Estimates, from a fitted model

# ML-estimated bandgap [eV]; ML-estimated thermal conductivity [W m⁻¹ K⁻¹]
K₂MnH₉ = 3.54 2.27
BaTe₀.₀₈S₀.₉₂ = 3.53 3.02
K₂CeAs₂O₈ = 2.67 2.43
CoSb₂.₉₉Te₀.₀₁ = 0.26 9.3
SnAu2O3F1.84Cl0.16 = 1.84 2.65
Be₀.₃Zn₀.₇O = 4.17 13.7
ZnSnSb1.94Bi0.06 = 0.31 2.83
Ba₃Ho₂(TaS₄)₄ = 1.51 0.69
In₂.₉GeSe₀.₁₂Te₁.₈₈ = 0.50 0.79
Rb2Mo2SrO8 (C2/m) = 4.42 1.50
Ge₀.₂₁Pb₀.₇₉Se₀.₉S₀.₁ = 0.56 0.50
Rb2Gd2Sb2Se9 = 1.37 0.70
CuC₀.₉₅₂S₀.₉₅₂Br₀.₀₇N₀.₉₃ = 3.81 2.26
CaVSeF = 1.20 3.22
ZrNbCrO₆ = 2.54 3.58
Sr₄Al₀.₀₄Ga₀.₉₆TaO₈ = 4.46 1.64
Cu₀.₅GeP₀.₀₄Pb₁.₇₁Te₄ = 0.41 0.53
SrAlGaO₄ (P4/nbm) = 5.65 2.94
KSrCN0.02O2.98F = 6.31 1.67
Cd₄SnSe₆ = 1.49 1.31
RhBr3 = 1.50 1.96
HgHo₂Te₄ = 0.77 0.86
K₃Ta₁.₈P₀.₂Ag₃S₈ = 2.51 0.68
Tm₃Sb₅O₁₂ = 3.16 2.03
GeSb2S7 = 2.10 1.37
Cu0.15In1.85Se1.9 = 1.06 1.35
Mn₂NI = 2.57 4.25
Cd₀.₉₇Ni₀.₀₃F₂ = 6.64 3.44
Bi2Se2.1S0.9 = 0.40 1.01
KFe0.7B0.3Si2O6 = 3.51 2.87
Cs₂HgGe₃Te₈ = 1.10 0.441
Tb₂.₉₅Y₀.₀₅Mg₀.₅SiO₇ = 5.92 1.99